Learned estimates of DFT results for known or invented materials

We ran ML-r2SCAN on a neutral Al-site vacancy in Ca₄GdO(AlO₃)₃ (space group Cm, #8) (Al-rich) and found that its defect formation energy is 11.10 eV. We ran ML-r2SCAN on amorphous Si74Ta26 oxynitride with 59% N (remark: a learned potential made the glass) and found that its total dielectric constant (electronic + ionic) is 10.2. When a (301)-oriented U₂CoAl₄Ge₂ surface (space group I4/mmm, #139) is calculated with ML-r2SCAN, the surface formation energy is 1.43 J/m^2. We ran ML-HSE06 on YRuIrB₂ (space group I4̄m2, #119) and found that its estimated E_g is 0.00 eV.